None of the values below was calculated or measured; each is a machine-learned estimate of what the named method would yield. Some random noise has been added.

Checked the ML-r2SCAN interfacial work of separation (both surfaces relaxed, impurity retained by the one that binds it more strongly) for a film of Cd(0001) on tetragonal zirconia-type ZrO2(101) with Cl impurities at 1.2e15 cm⁻² at the interface (remark: not checked against measurements) and got 0.3 J/m2.
Using ML-r2SCAN+rVV10, we find that the relaxed work of separation for a film of Au(001) on scheelite-type LiYF4(112) with F impurities at 1.2e15 cm⁻² at the interface (remark: this method failed a lab check: a work of adhesion's change between two substrates) is 0.8 J/m².
Within the ML-r2SCAN+rVV10 approximation, the interfacial work of separation for the interface between Os(0001) and Ga2O3(100) (β-gallia structure) containing Si at an areal density of 14.2 nm^-2 (remark: this method failed a lab check: a work of adhesion's change between two substrates) takes the value 0.3 J/m2.
The work of separation (relaxed separated slabs minus the joined interface, per unit area, with the impurity on its preferred side) obtained with ML-r2SCAN+rVV10 for the interface between Ru(0001) and RuO2(101) (rutile structure) containing Cr at 8.2 atoms per nm² (remark: this method has passed no lab check, and failed one on pairs that react) is 3.4 J/m2.
At the ML-r2SCAN+rVV10 level, the relaxed separation work for the Rh(111)/LaScO3(001) (orthorhombic perovskite structure) boundary decorated with 10.7 atoms/nm² of N (remark: this method failed a lab check: a work of adhesion's change between two substrates) is 0.81 J/m2.
For an interface holding C at a coverage of 1/4 ML between Ir(111) and B-type pentoxide-type Nb2O5(110) (remark: this method failed a lab check: a work of adhesion's change between two substrates), we find the ML-r2SCAN+rVV10 work of separation (relaxed separated slabs minus the joined interface, per unit area, with the impurity on its preferred side) to be 0.6 J/m².
Q: What is the ML-r2SCAN work of separation for V(110) bonded to TeO2(101) (paratellurite structure) with C at a dose of 1.0e15 cm^-2 in between (remark: not checked against measurements)? A: about 0.8 J/m2.
The value we adopt for the ML-r2SCAN+rVV10 relaxed separation energy per unit area of NiAl(110) on BeAl2O4(100) (olivine structure) with B impurities at 3.1e14 cm⁻² trapped beneath the film (remark: this method failed a lab check: a work of adhesion's change between two substrates) is 1.87 J/m².
Method: ML-r2SCAN; property: interfacial work of separation (both surfaces relaxed, impurity retained by the one that binds it more strongly); structure: Mg(0001) on W-ended WC(0001) (tungsten carbide structure) with 13.7 C atoms per square nanometre between them (remark: not checked against measurements); value: about 2.8 J/m2.
When Tl(0001) deposited over 13.8 atoms of Al per square nanometre on Pd2Si(0001) (Fe2P structure) (remark: not checked against measurements) is treated with ML-r2SCAN, the interfacial work of separation is about 0.9 J/m2.
For the interfacial work of separation (both surfaces relaxed, impurity retained by the one that binds it more strongly) for Sb(0001) deposited over 11.2 atoms of Si per square nanometre on MoO2(010) (tugarinovite structure) (remark: not checked against measurements), the ML-r2SCAN value is 0.19 J/m2.
Result for Pd(111) bonded to Ta2C(01-12) (anti-CdI2 structure) with N at a dose of 8.8e14 cm^-2 in between (remark: not checked against measurements), ML-r2SCAN level, work of adhesion (energy per area to part the interface into relaxed surfaces, leaving the impurity where the energy is lower): about 1.11 J/m2.
If ML-r2SCAN+rVV10 is used for the Al(111)/tetragonal zirconia-type HfO2(101) stack with 6.7e14 Ti atoms per square centimetre between the layers (remark: this method failed a lab check: a work of adhesion's change between two substrates), the resulting relaxed separation energy per unit area is 2.14 J/m².
For the interface between Co(0001) and N-ended MoN(11-20) (δ-MoN structure) containing a sheet density of 1.2e15 B atoms per cm² (remark: this method has passed no lab check, and failed one on pairs that react), ML-r2SCAN+rVV10 gives the relaxed interfacial work of separation as 2.47 J/m².
The entry for Rh(111) in contact with Sr-ended orthorhombic perovskite-type SrHfO3(101) across an interface containing a sheet density of 3.0e14 Cr atoms per cm² (remark: not checked against measurements) records the ML-r2SCAN interfacial work of separation (both surfaces relaxed, impurity retained by the one that binds it more strongly) as 1.93 J/m².
